Values estimated by a neural network for materials that may not exist (not simulated directly).

- I41md NbAs(001) on Cmc21 BaZnF4(010): ML-r²SCAN+rVV10 (remark: this method failed a lab check) work of separation W_sep 1.09 J m-2
- Rb2Se(111) [Fm-3m] on a Cu2ZnSnS4(100) [I-4] substrate: ML-r²SCAN+rVV10 (remark: this method failed a lab check) work of separation W_sep 0.31 J m-2
- R-3m B13C2(0001) on P63/mmc InSe(0001): ML-r²SCAN+rVV10 (remark: this method failed a lab check) work of separation W_sep 0.93 J m-2
- Fm-3m CaS(100) on P43212 SiO2(101), fit 2: ML-r²SCAN+rVV10 (remark: this method failed a lab check) work of separation W_sep 1.50 J m-2
- Cmcm Sr2Ta2O7(010) on P63mc GaN(10-10): ML-r²SCAN+rVV10 (remark: this method failed a lab check) work of separation W_sep 1.12 J m-2
- PdTe2(0001) [P-3m1] on a CuInSe2(101) [I-42d] substrate: ML-r²SCAN+rVV10 (remark: this method failed a lab check) work of separation W_sep 0.42 J m-2
- SrTe(100) [Fm-3m] on a MgWO4(010) [P2/c] substrate: ML-r²SCAN+rVV10 (remark: this method failed a lab check) work of separation W_sep 0.48 J m-2
- KCl(100) [Fm-3m] on a Bi2MoO6(120) [Pca21] substrate: ML-r²SCAN+rVV10 (remark: this method failed a lab check) work of separation W_sep 0.40 J m-2